Properties predicted by machine learning for real and hypothetical materials

formula, space group, system, theory, swap energy ΔE_swap for two nearby atoms [eV]
Hf₃Mg₆IrRh₃, C2, "Ir_Mg–Mg_Ir double antisite, charge: 0", ML-r²SCAN, 1.7
C₁₃H₁₆O₄S₂, P2₁, "C_S–S_C double antisite, charge: 0", ML-r²SCAN, 1.1
Cs₃VO₄, Pnma, "single V ↔ O site swap, charge: 0", ML-r²SCAN, 8.7
SnC₄N₆, Pnma, "C_N–N_C double antisite, charge: 0", ML-r2SCAN+rVV10, 1.6
Ga3BN4, Cm, "B and Ga on each other's sites, charge: 0", ML-r²SCAN, -0.4
Ca18Ge3Au3C2N2, P-3m1, "Ge and N on each other's sites, charge: 0", ML-r²SCAN, 2.9
Bi₁₂Se₅S₄, R3̄m, "Bi_Se–Se_Bi double antisite, charge: 0", ML-r2SCAN+rVV10, -0.1
C₁₉H₁₅N₃, P1̄, "N_C–C_N double antisite, charge: 0", ML-r²SCAN, 0.3
Au₈Li₂Si, C2/m, "Li_Au–Au_Li double antisite, charge: 0", ML-r²SCAN, 0.1
Zn₃₁Ta₁₂, P321, "Zn_Ta–Ta_Zn double antisite, charge: 0", ML-r²SCAN, 1.0
YGe, Cmcm, "Ge and Y on each other's sites, charge: 0", ML-r²SCAN, 5.5
InGeSe₃, P3̄1m, "In_Ge–Ge_In double antisite, charge: 0", ML-r2SCAN+rVV10, 2.1
Al₆InAgHg₂Te₁₃, P2₁, "In_Hg–Hg_In double antisite, charge: 0", ML-r2SCAN+rVV10, 0.1
K2Nb2Fe3Bi6O20, P1, "Nb and K on each other's sites, charge: 0", ML-r2SCAN+U, 3.1
Ru2In3, I4/mmm, "Ru and In on each other's sites, charge: 0", ML-r²SCAN, 1.9
Y3FeZn3Ge2, P-62m, "Zn and Ge on each other's sites, charge: 0", ML-r²SCAN, 0.8
LaPaNb₂₂Si₁₆Ge, Pmmm, "La_Pa–Pa_La double antisite, charge: 0", ML-r²SCAN, 0.8
Rb₂Se₃, Cmc2₁, "Se_Rb–Rb_Se double antisite, charge: 0", ML-r2SCAN+rVV10, 2.4
K8PaO6, R-3, "Pa and K on each other's sites, charge: 0", ML-r²SCAN, 3.7
GaBiO3, C2, "Bi and Ga on each other's sites, charge: 0", ML-r²SCAN, 1.8
Ca₂Mg₂Si₂Ge₅Pt₂Rh, Imm2, "Ge_Pt–Pt_Ge double antisite, charge: 0", ML-r²SCAN, 0.6
Sc₂Fe₃Si, R3̄m, "Si_Fe–Fe_Si double antisite, charge: 0", ML-r²SCAN, 1.0
CdCuO₂, P4/mmm, "Cd_Cu–Cu_Cd double antisite, charge: 0", ML-r²SCAN, 0.9
PdZnIn₂, P4/nmm, "Zn_In–In_Zn double antisite, charge: 0", ML-r²SCAN, 0.5
Zn₄GaAlAs₂Se₄, Pmm2, "Ga_As–As_Ga double antisite, charge: 0", ML-r2SCAN+rVV10, 2.4
W₂Te₃, P3̄1c, "W_Te–Te_W double antisite, charge: 0", ML-r²SCAN, 5.7
La₂Ga₄O₉, Pbam, "La_Ga–Ga_La double antisite, charge: 0", ML-r²SCAN, 2.8
TaNb14Ir, Cmmm, "Ir and Ta on each other's sites, charge: 0", ML-r²SCAN, 0.0
Zr₂Fe₄Si₅, Ibam, "Fe_Zr–Zr_Fe double antisite, charge: 0", ML-r²SCAN, 2.5
NdZn₆Ga₃NiGe₂, P3̄m1, "Ni_Zn–Zn_Ni double antisite, charge: 0", ML-r²SCAN, 0.4
MnOs₂O₆, C2/c, "Mn_Os–Os_Mn double antisite, charge: 0", ML-r2SCAN+U, 1.3
ScTiSbO₆, P6₃22, "Ti_Sb–Sb_Ti double antisite, charge: 0", ML-r²SCAN, 0.5